Estimates, from a fitted model

Columns: ML-estimated band gap [eV]; ML-estimated formation enthalpy [eV/atom]
Mg$_2$Sn$_{0.98}$Ge$_{0.02}$ = 0.34 -0.26
Na2Hf3O7 = 5.28 -3.36
Na0.5GePb0.525Sn1.225S4 = 1.90 -0.55
Gd$_{0.06}$Y$_{1.94}$Tl$_3$Br$_9$ = 3.83 -1.64
SrSi(VO$_4$)$_2$ = 2.85 -2.79
Na$_2$ZrTeO$_6$ = 3.64 -2.32
Cs$_2$MnO$_8$ = 1.79 -1.05
CdO$_{0.39}$Te$_{0.61}$ = 1.04 -0.76